Surrogate-model predictions

Q: What does ML-estimated r²SCAN+rVV10 give for P63/mmc MnBi(10-10) on I-42d CuInSe2(101) (remark: this method failed a lab check: work of separation)?
A: The work of separation per unit area is 0.9 J/m2.

Q: What does ML-estimated r²SCAN+rVV10 give for hexagonal MgB2 (0001) on top of cubic TaC (100)?
A: The work of separation per unit area is 3.1 J/m2.

Task: estimate the ML-estimated r²SCAN+rVV10 result for hexagonal Nb3Te4 (10-10) on top of orthorhombic SiB3 (010) (remark: this method failed a lab check: work of separation).
Answer: work of separation per unit area 1.6 J/m2

Q: What does ML-estimated r²SCAN+rVV10 give for hexagonal MnAs (10-10) on top of tetragonal CoPt (101)?
A: The work of separation per unit area is 2.4 J/m2.

Task: estimate the ML-estimated r²SCAN+rVV10 result for W (110) (Im-3m) on top of orthorhombic SrSi6N8 (110) (remark: this method failed a lab check: work of separation).
Answer: work of separation per unit area 3.7 J/m2

Task: estimate the ML-estimated r²SCAN+rVV10 result for P42/mnm RuO2(110) on Fd-3m Pd13Te3(100).
Answer: work of separation per unit area 2 J/m2

Q: What does ML-estimated r²SCAN+rVV10 give for cubic CaF2 (110) on top of orthorhombic CaSO4 (100)?
A: The work of separation per unit area is 0.5 J/m2.

Q: What does ML-estimated r²SCAN+rVV10 give for tetragonal ZnAl2Te4 (100) on top of hexagonal AgAlO2 (10-10)?
A: The work of separation per unit area is 0.3 J/m2.